Calculated results with some random noise added

bixbyite In<sub>2</sub>O<sub>3</sub> (Ia-3), pair made of a Zn dopant on an In site and a Ti dopant on an In site by approximate HSE06 (remark: the host may rearrange around Ti_In–Zn_In(+2); the host may rearrange around Zn_In(+1)) => binding energy (energy released on pairing) for Ti<sub>In</sub><sup>•</sup> + Zn<sub>In</sub><sup>•</sup> -> (Ti<sub>In</sub>-Zn<sub>In</sub>)<sup>••</sup> 0.16 eV